Output of a DFT surrogate for possibly hypothetical materials (not simulated directly):

We ran ML-r2SCAN+rVV10 on a dilute Ru solute in rhombohedral Bi (bismuth) (No. 166) and found that its heat of solution ΔH_sol from the pure element is 2.42 eV.

We ran ML-r2SCAN meta-GGA on tetragonal NTa2Al2 (No. 127) and found that its plasma energy is 4.03 eV.

We ran ML-r2SCAN+rVV10 with HSE06 band edges on the AlP(110) [F-43m]/Rb2O(111) [Fm-3m] interface and found that its hole barrier from the film into the substrate is -1.28 eV.

We ran ML-HSE06 hybrid DFT on Al on the Mg site (Al(Mg)) in trigonal Mg2ZnP2 (No. 156) (remark: further charges may be stable) and found that its E(+/0) - E_VBM is 1.65 eV.

When FrAl4O(OH)3F8 (P1) is calculated with ML-r2SCAN meta-GGA, the elastic shear modulus is 57 GPa.

We ran ML-r2SCAN meta-GGA on a (111) slab of cubic LaGa12 (No. 225) and found that its surface energy per unit area is 0.62 J/m2.

When a-Al2O3 with a BeSn metal gate, with 4.5 O/nm² at the interface is calculated with ML-r2SCAN meta-GGA (remark: a learned potential made the glass; this method failed a lab check), the effective work function is 4.09 eV.

We ran ML-r2SCAN meta-GGA on tetragonal Ca3Pt5Zn6 (No. 107) and found that its plasma energy is 3.86 eV.

We ran ML-r2SCAN meta-GGA on orthorhombic Mg2TiSn (No. 59) and found that its plasma energy is 2.40 eV.

We ran ML-HSE06 hybrid DFT on a (10-13) slab of trigonal Y2Bi2As2Se3 (No. 164) (from the bulk band edges) and found that its IP is 4.87 eV.

We ran ML-r2SCAN meta-GGA on a (100) slab of cubic Co3GaB (No. 221) and found that its surface energy per unit area is 1.85 J/m2.

When AlB2(10-12) [P6/mmm] grown on NbB2(0001) [P6/mmm], lattice match 3 is calculated with ML-r2SCAN+rVV10 (remark: this method failed a lab check), the W_sep is 4.63 J/m2.

We ran ML-r2SCAN meta-GGA on H-terminated diamond(110) covered by Y5Sn3 and found that its interfacial energy σ is 0.17 J/m2.

When K(110) on Al2SiO5(101) (andalusite structure) is calculated with ML-r2SCAN+rVV10 (remark: this method failed a lab check), the W_sep is 0.59 J/m2.

When R-3c PrAlO3(01-12) on P41212 MgAs4(100) is calculated with ML-r2SCAN+rVV10 (remark: this method failed a lab check), the W_sep is 1.32 J/m2.

When NiAl(110) in contact with rutile-structured TiO2(101) is calculated with ML-r2SCAN+rVV10 with HSE06 band edges, the Φ_Bn is 0.39 eV.